Surrogate-model predictions

* Imma BaAg2(011) on Pnnm RuP2(001): ML-predicted r2SCAN+rVV10 (remark: this method failed a lab check: work of separation) work of separation 1.68 J/m²
* rhombohedral LaAlO3 (11-20) with a CdTe (110) overlayer: ML-predicted r2SCAN+rVV10 work of separation 0.47 J/m²
* RhSi (100) with a Pd (111) overlayer: ML-predicted r2SCAN+rVV10 work of separation 3.73 J/m²
* OsSi (100) with a Hf2Si (001) overlayer: ML-predicted r2SCAN+rVV10 (remark: this method failed a lab check: work of separation) work of separation 5.55 J/m²
* Ga2Se3 (010) with a RbCl (100) overlayer: ML-predicted r2SCAN+rVV10 work of separation 0.29 J/m²
* Pm-3n Mo3Ge(100) on Pm-3n Cr3Si(100): ML-predicted r2SCAN+rVV10 work of separation 4.4 J/m²
* Sc(0001) on Al2O3(11−20) (corundum structure): ML-predicted r2SCAN+rVV10 (remark: this method failed a lab check: a work of adhesion's change between two substrates) work of separation 2.31 J/m²
* Zr2Ni (101) with a CuSe2 (001) overlayer: ML-predicted r2SCAN+rVV10 work of separation 4.08 J/m²
* Ta2C (01-11) with a Na (100) overlayer: ML-predicted r2SCAN+rVV10 work of separation 1.13 J/m²
* BeAl2O4 (100) with a WSe2 (0001) overlayer: ML-predicted r2SCAN+rVV10 work of separation 0.53 J/m²
* CoS2 (100) with a RuO2 (101) overlayer: ML-predicted r2SCAN+rVV10 work of separation 0.66 J/m²
* P42/mnm TiO2(101) on Pnma MgB4(001): ML-predicted r2SCAN+rVV10 work of separation 2.34 J/m²
* Cu(001) on AlF3(11−20) (rhombohedral trifluoride structure): ML-predicted r2SCAN+rVV10 (remark: this method failed a lab check: a work of adhesion's change between two substrates) work of separation 0.31 J/m²
* Mo (110) deposited on MoC (10−11) (tungsten carbide type): ML-predicted r2SCAN+rVV10 (remark: this method has passed no lab check, and failed one on pairs that react) work of separation 4.53 J/m²
* HgCdTe2 (001) [zincblende (100)] with an AgScO2 (01-12) overlayer: ML-predicted r2SCAN+rVV10 work of separation 0.47 J/m²
* ZrGeTe4 (010) with a Na2O (110) overlayer: ML-predicted r2SCAN+rVV10 work of separation 0.55 J/m²
* LaSb (100) with a NbGa3 (101) overlayer: ML-predicted r2SCAN+rVV10 work of separation 1.58 J/m²
* FeSn (0001) with a HoTl (100) overlayer: ML-predicted r2SCAN+rVV10 work of separation 3.07 J/m²
* Pb (111) deposited on WSi2 (110) (molybdenum disilicide type): ML-predicted r2SCAN+rVV10 (remark: this method has passed no lab check, and failed one on pairs that react) work of separation 1.53 J/m²
* C2/c LaNbO4(22-1) on R-3m CuRhO2(11-20): ML-predicted r2SCAN+rVV10 work of separation 1.56 J/m²
* Cu2MgSiSe4 (010) with a VP (10-10) overlayer: ML-predicted r2SCAN+rVV10 (remark: this method failed a lab check: work of separation) work of separation 0.93 J/m²
* Ba4Sb2O (001) with a TiAl3 (001) overlayer: ML-predicted r2SCAN+rVV10 (remark: this method failed a lab check: work of separation) work of separation 1.22 J/m²
* CoAl (100) with a Ta2C (01-11) overlayer: ML-predicted r2SCAN+rVV10 work of separation 5.14 J/m²
* Ta2AlC (0001) with a Pd (111) overlayer: ML-predicted r2SCAN+rVV10 work of separation 5.63 J/m²
* Ar (110) with a SrIn2P2 (0001) overlayer: ML-predicted r2SCAN+rVV10 work of separation 0.14 J/m²
* rhombohedral BaTiO3 (11-20) with a NiO (100) overlayer: ML-predicted r2SCAN+rVV10 work of separation 1.04 J/m²
* KSnAs (10-10) with a GaAs (100) overlayer: ML-predicted r2SCAN+rVV10 work of separation 0.65 J/m²
* Sb2S3 (100) with a NbRh3 (100) overlayer: ML-predicted r2SCAN+rVV10 (remark: this method failed a lab check: work of separation) work of separation 2.15 J/m²
* CaS (100) with a HfW2 (100) overlayer: ML-predicted r2SCAN+rVV10 (remark: this method failed a lab check: work of separation) work of separation 1.37 J/m²
* RuAl (100) with a LaSb (100) overlayer: ML-predicted r2SCAN+rVV10 work of separation 3.31 J/m²
* AlN (0001)B with a PtTe (0001) overlayer: ML-predicted r2SCAN+rVV10 (remark: this method failed a lab check: work of separation) work of separation 0.8 J/m²
* AlN (0001)B with a 4H SiC (0001)B overlayer: ML-predicted r2SCAN+rVV10 work of separation 3.69 J/m²